ML estimates for real and hypothetical materials

Calculations on GaAlSiO5 (031) (Pnma, orthorhombic) with ML-r2SCAN meta-GGA yield an IP of 7.7 eV.
Calculations on amorphous Ge10Ga7Se83 with ML-r²SCAN+rVV10 (remark: a learned potential made the glass) yield a density of 4.3 g/cm3.
With ML-r²SCAN+rVV10, we obtain for tetragonal PaAs2(001) covered by tetragonal BiOCl(001) (remark: this method failed a lab check) a work of separation W_sep of 0.4 J/m^2.
With ML-r²SCAN with HSE06 band edges, we obtain for IrO2 on ZnO(000-1) (remark: this method failed a lab check) a Schottky barrier to the conduction band of 1.1 eV.
Calculations on amorphous Zn0.48Zr0.27Ga0.25O1.4 with ML-r²SCAN+rVV10 (remark: a learned potential made the glass) yield a Young's modulus E of 106 GPa.
With ML-BEEF-vdW, on RPBE's structures, we obtain for Pd6Al3Ge2Sb (100) (P2_1, monoclinic) a H adsorption energy (BEEF-vdW) of 0.1 eV.
With ML-r2SCAN meta-GGA, we obtain for CuBSe2 (C2/m, monoclinic) (absolute temperature 300 K) an isotopically pure lattice thermal conductivity of 1.6 W/m·K.
With ML-r²SCAN+rVV10, we obtain for Os(0001) on RuB2(110) (ruthenium diboride structure) (remark: this method failed a lab check) a work of separation W_sep of 4.8 J/m^2.